Machine-learning estimates, not calculations

| crystal | case | theory | remark | acceptor ionization energy (0/−1) [eV] |
|---|---|---|---|---|
| m-hafnia | vacancy–K defect pair (Vac(O)–K(i)) | ML-estimated HSE06 | shallow levels aren't counted | 5.2 |